Formula & Method & Remark & Electron barrier [eV] \\
\hline
Ta$_5$Sb$_4$/GaN (10-10) Schottky contact & ML-r2SCAN with HSE06 band edges & this method failed a lab check & 0.83 \\
Pd$_5$B$_2$/β-Ga$_2$O$_3$ (010) Schottky contact & ML-r2SCAN with HSE06 band edges & this method failed a lab check & 0.66 \\
YPd$_3$/Si (001) Schottky contact & ML-r2SCAN with HSE06 band edges & this method failed a lab check & 0.50 \\
Nb3Sn on AlGaSb2(001) & ML-r2SCAN with HSE06 band edges & this method failed a lab check & 0.54 \\
ZrCu$_5$/AlGaN$_2$ (000-1) Schottky contact & ML-r2SCAN with HSE06 band edges & this method failed a lab check & 1.95 \\
NbRh on GaN(10-10) & ML-r2SCAN with HSE06 band edges & this method failed a lab check & 0.80 \\
Ta$_5$B$_6$/Si (110) Schottky contact, with interfacial P & ML-r2SCAN with HSE06 band edges & this method failed a lab check & 0.39 \\
La$_3$S$_4$/Si (001) Schottky contact & ML-r2SCAN with HSE06 band edges & this method failed a lab check & 0.17 \\
ScNi$_2$/Ga$_2$AsP (001) Schottky contact & ML-r2SCAN with HSE06 band edges & this method failed a lab check & 0.79 \\
Ti$_2$AlN/BP (001) Schottky contact & ML-r2SCAN with HSE06 band edges & this method failed a lab check & 0.86 \\
TaSi$_2$/GaN (10-10) Schottky contact & ML-r2SCAN with HSE06 band edges & this method failed a lab check & 0.63 \\
InP$_3$/InAlAs$_2$ (001) Schottky contact & ML-r2SCAN with HSE06 band edges & this method failed a lab check & 0.57 \\